Output of a DFT surrogate for materials that may not exist (not simulated directly):

ML-r2SCAN+rVV10 run on InSe(0001) (P63/mmc) on top of fcc Pd(111) (remark: this method failed a lab check) finished: work of separation = 1.25 J/m²
ML-r2SCAN+rVV10 run on non-crystalline 75.4Al2O3–24.6WO3 (mol%) (remark: a learned potential made the glass) finished: density = 4.04 g/cm³
ML-DFT (r2SCAN) run on Ni12IrGe3 (space group P4/mmm) finished: predicted band gap = 0.00 eV
ML-DFT (r2SCAN) run on ScGa6Te (space group P4/mmm, tetragonal) finished: plasma frequency = 6.01 eV
ML-r2SCAN+rVV10 with HSE06 band edges run on cubic GeTe(100) covered by α-Pt2Si(112) (remark: this method failed a lab check) finished: electron barrier = 0.41 eV
ML-DFT (r2SCAN) run on SrMo3O10 (space group P21/c, monoclinic) finished: hole mass = 5.6 m_e
ML-DFT (r2SCAN) run on V7Zn3NiPt21 (space group I4/mmm, tetragonal) finished: resistivity at 300 K = 36.7 μΩ cm
ML-DFT (r2SCAN) run on TiNiSn (201) (space group Pnma, orthorhombic) finished: work function = 4.23 eV